# Surrogate-model predictions for possibly hypothetical materials (not calculations)

ML-r2SCAN+rVV10 gives rhombohedral CaPtF₆(101̄1) with a body-centered cubic Li(110) overlayer (remark: this method failed a lab check) a work of separation of 5.0 J/m². ML-r2SCAN+rVV10 gives TiO₂(100) [P4₂/mnm] with a cubic YB₆(110) overlayer (remark: this method failed a lab check) a work of separation of 1.6 J/m².